Calculated results with some random noise added

## 4H-SiC (P63mc), one P atom in place of a host Si atom and the P_Si substitutional defect side by side
approximate HSE06 results
+1/0 level below the conduction band minimum: -0.86 eV

## α-Al2O3 (R-3c), Li on Al's site
approximate HSE06 results
remark: the host may rearrange around Li_Al(+1)
distance of the +1/0 level below the conduction band: 6.98 eV

## diamond-cubic Ge (Fd-3m), single Bi atom replacing Ge paired with As occupying one Ge site at nearest-neighbour distance
approximate HSE06 results
distance of the +2/0 level below the conduction band: 0.69 eV

## alpha-quartz SiO2, complex of S substituting for O and a Zr atom occupying a Si site
approximate HSE06 results
remark: S_O–Zr_Si(+3) may not be converged; the host may rearrange around S_O–Zr_Si(+2)
depth of the +3/+2 level below the CBM: 7.25 eV

## rhombohedral LaAlO3, N_O substitutional defect paired with Sr occupying one La site at nearest-neighbour distance
approximate HSE06 results
remark: N_O–Sr_La(+5) may not be converged
distance of the +5/+3 level below the conduction band: 4.73 eV

## wurtzite GaN, C occupying one N site immediately neighbouring Mn substituting for Ga
approximate HSE06 results
depth of the -1/-2 level below the CBM: -0.31 eV

## bixbyite Sc2O3, Al at a site normally held by Sc with the O vacancy as its nearest neighbour
approximate HSE06 results
depth of the +1/0 level below the CBM: 1.56 eV

## zinc-blende GaAs, Zn on Ga's site next to a vacancy of Ga
approximate HSE06 results
remark: the host may rearrange around Zn_Ga–v_Ga(-1); Zn_Ga–v_Ga can rearrange into a lower defect
-1/-2 level below the conduction band minimum: 0.71 eV

## baddeleyite-type HfO2, nearest-neighbor pair of Lu in place of one Hf atom and substitutional Ca on the Hf sublattice
approximate HSE06 results
remark: the host may rearrange around Ca_Hf–Lu_Hf(-1)
depth of the -1/-3 level below the CBM: 4.35 eV

## antiferrodistortive SrTiO3, Al_Ti-Mg_Ti complex
approximate HSE06 results
remark: sensitive to the host's soft mode; the perfect host can distort, which the reference lacks
CBM-referenced depth of ε(-1/-3): 2.58 eV

## β-Ga2O3, Ge atom occupying a Ga site next to a H interstitial
approximate HSE06 results
+2/0 thermodynamic level below the CBM: 0.21 eV